However they are worded, all statements below give machine-learned estimates of the named method's results, not calculations or measurements. Some random noise has been added.

For reference, the estimated r2SCAN interface segregation energy for a single S atom replacing Si placed at the Ti3Sb-on-SiGe(001) interface (remark: an idealized interface) is about -3.25 eV.
Checked the estimated r2SCAN work of separation after relaxation for an interface holding Cl at an areal density of 5.8 nm^-2 between Rh(111) and LaPO4(010) (monazite structure) (remark: not checked against measurements) and got 0.06 J/m2.
For an overlayer of Zn(0001) on β-NaFeO2-type LiGaO2(100) with N at 0.40 monolayer coverage at the buried interface (remark: not checked against measurements), the relaxed adhesion energy (work per area to split the interface, minimized over which surface keeps the impurity) at the estimated r2SCAN level of theory is 0.9 J/m².
For the complex formed when one Zr atom in an interstitial position joins the B2V complex in silicon, we find the estimated HSE06 interstitial binding energy (relative to the existing neutral cluster and a distant neutral interstitial, positive if bound) to be about 4.35 eV.
If estimated r2SCAN is used for substitutional N on the Si site at the junction of Pd3P and SiGe(001) (remark: an idealized interface), the resulting segregation energy per dopant atom is about -1.51 eV.
Result for Sn substituting for Ge with La at a site normally held by Ge as its nearest neighbour in Ge, estimated HSE06 level, pair binding strength (energy by which the neutral pair lies below its separate neutral constituents): 0.54 eV.
For MgO (Fm-3m) with the N interstitial sitting right next to a single Te atom replacing O, the pair binding energy (energy of the isolated neutral defects minus that of the neutral pair) at the estimated HSE06 level of theory is 0.2 eV.
With estimated r2SCAN, the segregation energy (final minus initial energy as the dopant leaves the semiconductor interior for the best interface site) for Nb at an interstitial site at the interface that Si(110) forms with W (remark: an idealized interface) is about -1.6 eV.
In the case of Mo(110) on matlockite-type LaOCl(001) with 13.1 atoms of O per square nanometre where the two meet (remark: this method failed a lab check: a work of adhesion's change between two substrates), the impurity-modified work of separation from estimated r2SCAN+rVV10 is about 0.5 J/m2.
In the estimated r2SCAN description of one Se atom in place of a host Si atom at the boundary between Si(001) and a film of K (remark: an idealized interface), the interfacial dopant segregation energy is -2.7 eV.
The entry for one N atom in place of a host Si atom at the plane of contact between Hf4CuSi4 (relaxed from COD 7213544) and Si(110) (remark: an idealized interface) records the estimated r2SCAN interface segregation energy (lowest-energy interface site minus semiconductor bulk site) as -3.2 eV.
Density functional theory with estimated HSE06 puts the pair stabilization energy (energy saved by combining two neutral defects into a neutral complex) for the Nb interstitial adjacent to a vacancy on the O sublattice in rutile GeO2 at 2.8 eV.
With exchange and correlation described by estimated HSE06, the binding energy (cost of moving the two defects far apart, all species neutral) for Ti on the N sublattice and Ru at an interstitial site in adjacent positions in the Si2N2O lattice is 6.47 eV.
